Estimated by a model fitted to DFT

According to ML-predicted HSE06, the nearest-neighbour pair of the Na interstitial and a single Se atom replacing O in monoclinic HfO2 (P21/c) has a binding energy for all-neutral constituents of 0.32 eV.
At the ML-HSE06 level, a single Ga vacancy and a vacancy left by a missing Ga atom side by side in wurtzite GaN shows a binding energy at E_F = the conduction band's bottom of -2.71 eV.
According to ML-estimated HSE06, a complex of a Se atom occupying a C site and substitutional Y on the C sublattice in 3C-SiC (F-43m) has a binding energy (positive if they attract) (Se_C(+2) + Y_C(-1) → Se_C–Y_C(+1)) of 0.86 eV.
At the ML-HSE06 level, Hf on In's site next to La on In's site in bixbyite In2O3 (Ia-3) (remark: shallow levels aren't counted) shows a charge transition level (+2/+1) below the conduction band minimum of 2.48 eV.
According to estimated HSE06, W in place of one Ge atom paired with a N interstitial in rutile GeO2 has a binding energy in the neutral charge state of 2.08 eV.
According to estimated HSE06, C on Si's site next to Zr on Si's site in β-Si3N4 has a pair binding energy at total charge 0 of 0.73 eV.
According to ML-predicted r2SCAN, Ni_Al with a neighbouring V_Al with charge -4 in Al2O3 (corundum) has a migration enthalpy of 2.33 eV.
At the estimated HSE06 level, the nearest-neighbour configuration of a single As atom replacing N and a vacancy on the N sublattice in orthorhombic Si2N2O shows a binding energy of the +1 complex of 0.83 eV.
At the surrogate HSE06 level, the Sn_Al-Sr_Al pair in wurtzite AlN shows a binding energy associated with Sn_Al(+1) + Sr_Al(-1) → Sn_Al–Sr_Al(0) of 0.53 eV.
At the surrogate HSE06 level, substitutional Si on the Ga site as a nearest neighbour of the Nb-on-Ga substitution in β-Ga2O3 (remark: shallow levels aren't counted) shows a (+2/+1) level measured from the valence band maximum of 3.29 eV.
At the surrogate HSE06 level, Li on the Hf sublattice and a single La atom replacing Zr side by side in HfZrO4 (Pc) (an ordered alloy) shows a binding energy for La_Zr(-1) + Li_Hf(-1) → La_Zr–Li_Hf(-2) of 0.74 eV.